Calculated results with some random noise added

formula  symmetry  case  theory  acceptor ionization energy (0/-) [eV]
monoclinic HfO2  P21/c  C on O's site next to Ca on Hf's site  approximate hybrid DFT (HSE06)  3.75